Please note that all values here are machine-learned estimates of the indicated method's results, not actual calculations or measurements. Some random noise has been added.

For Sn occupying one Si site at an interface site in the VSi2/Si(110) stack (remark: an idealized interface), the segregation energy (best interface site versus semiconductor bulk, negative values favour pile-up) expected from ML-r2SCAN is -0.27 eV.
ML-HSE06 | a complex of an interstitial C atom and one Sb atom in place of a host Ce atom at nearest-neighbour separation in CeO2 | binding energy (separated minus paired, all defects neutral) | 3.8 eV
The ML-HSE06 result for the vacancy-dopant cluster binding energy (amount by which the neutral cluster lies below all its isolated neutral parts) of a vacant site bordered by two Ge and two B in substitutional positions in Si is 2.41 eV.
The ML-HSE06 result for the binding energy (cost of moving the two defects far apart, all species neutral) of a pair of adjacent defects in SiGe, ordered as zinc blende (the real alloy is random) comprising a single Pt interstitial and interstitial N is about 2.3 eV.
The value we adopt for the ML-r2SCAN+rVV10 work of separation (relaxed, with the impurity staying on whichever surface gives the lower energy) of Ir(111) on Na2O(111) (antifluorite structure) with N at a coverage of 0.67 ML where the two meet (remark: this method failed a lab check: a work of adhesion's change between two substrates) is 0.3 J/m².
The ML-HSE06 number for the capture energy (drop in energy on adding one neutral interstitial to the neutral cluster) of a dopant-vacancy complex of composition SiV in Ge after capturing the Pt interstitial is 4.4 eV.
Result for interstitial vanadium bound to a monovacancy with two Si substituted in its first shell in germanium, ML-HSE06 level, attachment energy (one extra neutral interstitial joining a neutral cluster, positive if bound): 3.76 eV.
Q: What is the ML-r2SCAN bulk-to-interface segregation energy for the Nb interstitial at the interface of SiGe(001) with an overlayer of Os (hcp) (remark: an idealized interface)? A: -2.59 eV.
In the ML-r2SCAN description of the Yb/Si(111) interface with interstitial Li (remark: an idealized interface), the bulk-to-interface transfer energy (dopant energy at the best interface site minus that in the semiconductor) is -0.7 eV.
Within the ML-HSE06 approximation, the defect binding energy (pair and separate parts all uncharged, positive means bound) for the nearest-neighbour configuration of one Au atom in an interstitial position and the Pd_i defect in ZrO2 (P21/c) takes the value 2.21 eV.
Estimated incremental interstitial binding energy for a single N interstitial held at a single Zn3V defect in silicon (remark: all defects neutral) (ML-HSE06): 2.8 eV.
Estimated segregation energy (minimum dopant energy over interface sites minus its energy within the semiconductor) for an interface between Zr3Cu4Si2 and Si(110) containing one Ga atom in place of a host Si atom (remark: an idealized interface) (ML-r2SCAN): -0.81 eV.
